Compound, Symmetry, Theory, Bulk modulus B0 [GPa]
Ni2In2O5, C2/m, ML-r²SCAN+U, 173